Machine-learning estimates, not calculations

ML-predicted hybrid DFT (HSE06) predicts that a magnesium-on-silicon substitution next to manganese in an interstitial position in 4H-SiC has a binding energy (positive if they attract) (between neutral defects) of 4.07 eV.

estimated hybrid DFT (HSE06) predicts that a lithium-on-gallium substitution next to a silicon-on-arsenic substitution in GaAs has a binding energy (positive if they attract) (between neutral defects) of 0.67 eV.

surrogate hybrid DFT (HSE06) gives an arsenic-on-oxygen substitution next to an oxygen vacancy in ZnO a binding energy (positive if they attract) (As_O(+1) + v_O(+2) → As_O–v_O(+3)) of -0.21 eV.

ML-estimated hybrid DFT (HSE06) gives substitutional silver next to substitutional nitrogen in Si a binding energy (positive if they attract) (Fermi level at the valence band's top) of 1.44 eV.

ML-predicted hybrid DFT (HSE06) gives a phosphorus-on-gallium substitution next to a titanium-on-gallium substitution in GaN a binding energy (positive if they attract) (P_Ga(+2) + Ti_Ga(+1) → P_Ga–Ti_Ga(+3)) of -0.8 eV.

ML-estimated hybrid DFT (HSE06) predicts that a lattice vacancy next to potassium in an interstitial position in C (Fd-3m) has a binding energy (positive if they attract) (Fermi level at the valence band's top) of 2.33 eV.

surrogate hybrid DFT (HSE06) predicts that N on O's site next to Nb on Si's site in alpha-quartz SiO2 (P3221) has a binding energy (positive if they attract) (Fermi level at mid-gap) of 2.29 eV.

estimated hybrid DFT (HSE06) predicts that a magnesium-on-germanium substitution next to nickel in an interstitial position in rutile GeO2 has a binding energy (positive if they attract) (Fermi level at mid-gap) of 2.42 eV.

ML-estimated hybrid DFT (HSE06) predicts that a zinc-on-aluminum substitution next to an arsenic vacancy in AlAs has a binding energy (positive if they attract) (Fermi level at the conduction band's bottom) of 0.06 eV.

estimated hybrid DFT (HSE06) gives a calcium-on-tin substitution next to potassium in an interstitial position in rutile SnO2 (P4_2/mnm) a binding energy (positive if they attract) (Ca_Sn(-2) + K_i(+1) → Ca_Sn–K_i(-1)) of 1.2 eV.

ML-predicted hybrid DFT (HSE06) gives Mg on Ga's site next to a vacancy of P in zinc-blende GaP (F-43m) a binding energy (positive if they attract) (Mg_Ga(-1) + v_P(+3) → Mg_Ga–v_P(+2)) of 1.34 eV.

estimated hybrid DFT (HSE06) predicts that a cadmium-on-cerium substitution next to a rhenium-on-cerium substitution in fluorite CeO2 has a binding energy (positive if they attract) (Cd_Ce(-2) + Re_Ce(-1) → Cd_Ce–Re_Ce(-3)) of 0.2 eV.